Estimates for ideal, clean interfaces

{"compound": "HfTe2(0001) grown on WB2(0001)", "method": "ML-estimated r2SCAN+rVV10", "work of separation [J/m²]": 1.45}
{"compound": "Ta2C(01-11) grown on Ba2ZrO4(001)", "method": "ML-estimated r2SCAN+rVV10", "remark": "this method failed a lab check: work of separation", "work of separation [J/m²]": 1.13}
{"compound": "film of Os(0001) on LaPO4(010) (monazite structure)", "method": "ML-estimated r2SCAN+rVV10", "remark": "this method failed a lab check: a work of adhesion's change between two substrates", "work of separation [J/m²]": 0.65}
{"compound": "V3Sb(110) grown on NbIr(101)", "method": "ML-estimated r2SCAN+rVV10", "work of separation [J/m²]": 4.85}
{"compound": "Na(110) grown on FeAl6(111)", "method": "ML-estimated r2SCAN+rVV10", "work of separation [J/m²]": 1.04}
{"compound": "I41/amd HfSiO4(110) on R-3m BaSiF6(11-20)", "method": "ML-estimated r2SCAN+rVV10", "work of separation [J/m²]": 0.39}
{"compound": "BaAg5(10-10) grown on ScPt(110)", "method": "ML-estimated r2SCAN+rVV10", "work of separation [J/m²]": 1.83}
{"compound": "Pt(111) grown on HfRu(111)", "method": "ML-estimated r2SCAN+rVV10", "work of separation [J/m²]": 4.79}
{"compound": "BaAg5(10-10) grown on VN(100)", "method": "ML-estimated r2SCAN+rVV10", "work of separation [J/m²]": 1.2}
{"compound": "Tb(10-11) grown on TiH2(101)", "method": "ML-estimated r2SCAN+rVV10", "work of separation [J/m²]": 2.25}
{"compound": "HfN(100) grown on TaB2(10-11)", "method": "ML-estimated r2SCAN+rVV10", "work of separation [J/m²]": 2.27}
{"compound": "PdGe(101) grown on Mo3Si(100)", "method": "ML-estimated r2SCAN+rVV10", "work of separation [J/m²]": 3.51}